Surrogate-model predictions

crystal, method, remark, W_sep [J/m^2]
Re(0001) deposited on B-terminated CuAl2-structured Mo2B(001), ML-predicted r²SCAN+rVV10, "this method has passed no lab check, and failed one on pairs that react", 5.4
Cd(0001) deposited on C49-structured HfSi2(101), ML-predicted r²SCAN+rVV10, "this method has passed no lab check, and failed one on pairs that react", 1.5
La2O3(0001) [P-3m1]/Ge2ON2(100) [Cmc2_1] interface, ML-predicted r²SCAN+rVV10, -, 2.1
CoAl(110) deposited on N-terminated antiperovskite-structured Ti3AlN(111), ML-predicted r²SCAN+rVV10, "this method has passed no lab check, and failed one on pairs that react", 3.2
Al(100) [Fm-3m]/TiO2(101) [P4_2/mnm] interface, ML-predicted r²SCAN+rVV10, this method failed a lab check: work of separation, 1.5
Co(0001) deposited on K2NiF4-structured Sr2TiO4(001), ML-predicted r²SCAN+rVV10, this method failed a lab check: a work of adhesion's change between two substrates, 1.1
Ir(111) deposited on zircon-structured YVO4(100), ML-predicted r²SCAN+rVV10, this method failed a lab check: a work of adhesion's change between two substrates, 1
I4/mcm Ta2Ni(101) on I4/mcm Ni2B(101), ML-predicted r²SCAN+rVV10, -, 5.1